{"formula": "Zn3(AsO4)2", "sg": "#14", "case": "point defect C_{As}", "xc": "ML-DD-RSH-CAM", "remark": "further charges may be stable", "transition level ε(-/0) measured from the VBM [eV]": 3.29}